# Learned estimates of DFT results for materials that may not exist

We ran ML-r²SCAN+rVV10 on In(101) on Zr-ended SrZrO3(101) (orthorhombic perovskite structure) (remark: this method failed a lab check) and found that its interfacial work of separation is 0.72 J m-2. When Al3Sc (111) bonded to β-YF3-type YF3 (010) is calculated with ML-r²SCAN+rVV10 (remark: this method failed a lab check), the interfacial work of separation is 0.41 J m-2. We ran ML-r²SCAN+rVV10 on AgMg (110) bonded to orthorhombic perovskite-type CaTiO3 (100) (remark: this method failed a lab check) and found that its interfacial work of separation is 1.14 J m-2. We ran ML-r²SCAN+rVV10 on Fe (110) bonded to rock salt-type LiF (110) (remark: this method failed a lab check) and found that its interfacial work of separation is 0.72 J m-2. We ran ML-r²SCAN+rVV10 on Os (0001) bonded to anti-CdI2-type Nb2C (01−11) (remark: this method failed a lab check) and found that its interfacial work of separation is 4.80 J m-2. We ran ML-r²SCAN+rVV10 on Co(0001) on Ni2B(112) (CuAl2 structure) (remark: this method failed a lab check) and found that its interfacial work of separation is 4.27 J m-2. We ran ML-r²SCAN+rVV10 on Hf(0001) on SrMoO4(112) (scheelite structure) (remark: this method failed a lab check) and found that its interfacial work of separation is 2.53 J m-2. When Zn (0001) bonded to scheelite-type PbWO4 (001) is calculated with ML-r²SCAN+rVV10 (remark: this method failed a lab check), the interfacial work of separation is 0.40 J m-2. We ran ML-r²SCAN+rVV10 on Bi(0001) on YF3(001) (β-YF3 structure) (remark: this method failed a lab check) and found that its interfacial work of separation is 0.30 J m-2. When AgMg (110) bonded to FeB-type HfSi (210) is calculated with ML-r²SCAN+rVV10 (remark: this method failed a lab check), the interfacial work of separation is 2.04 J m-2. We ran ML-r²SCAN+rVV10 on Ru (0001) bonded to Al-terminated 211 MAX-type Ti2AlC (0001) (remark: this method failed a lab check) and found that its interfacial work of separation is 4.66 J m-2. When Pt (111) bonded to tugarinovite-type MoO2 (010) is calculated with ML-r²SCAN+rVV10 (remark: this method failed a lab check), the interfacial work of separation is 1.13 J m-2.